# Properties predicted by machine learning for materials that may not exist (not simulated directly)

AgLiMg₂O₁₂Sr₄ (#2) was studied in ML-r2SCAN, where its upper limit of the phonon spectrum equals 808 cm-1.